Estimates, from a fitted model

# ML-estimated static dielectric constant; ML-estimated formation enthalpy [eV per atom]
Sn0.99Hf0.01O2 is 12.6 -2.0
fluorine (F) is 2.82 -0.22
Ba5 Nb2 O15 Sb2 is 24.0 -2.8
MgH8Si2S2N2O4 is 5.2 -1.3
Mo1 Ni1 O6 Te1 is 12.8 -1.5
Ba2CoSi1.8Ge0.2Se7 is 10.2 -1.2
CeCr2Se2.4S5.6 is 11.3 -1.0
LiClO3 is 5.7 -0.78
Ba2Ta2O7 is 39.6 -3.3
Ba1 Mo1 S4 is 11.0 -1.2
Ba2TaI5O17 is 11.7 -1.3
Ag1 Ga1 O8 S2 is 8.1 -1.5
Ba1 Eu2 O4 is 20.0 -3.3
Mg1 O8 Ta2 Ti1 is 27.5 -3.2
O13 Re2 Se2 is 11.4 -1.1
PrCrO2.55S0.45 is 20.3 -2.9